Estimates, from a fitted model

For each compound: ML-estimated C_44 [GPa]; ML-estimated Debye temperature θ_D [K]; ML-estimated T_m [K]; ML-estimated linear expansion coefficient [10⁻⁶/K]
MnCrFe: 98, 441, 1538, 15
Hf0.97Sc0.03Si0.94: 92, 410, 2500, 9
BaBrCl: 13.6, 197, 1115, 29
AsF₃: 7.3, 186, 299, 36
Cu₂SnF₆: 17.8, 266, 809, 16
Yb₃Na₂Cl₁₁: 11.1, 192, 950, 22
Ba₂Al₂PbSe₂S₄: 17.4, 212, 1349, 13
SrP2N2ClF5: 14.7, 270, 660, 21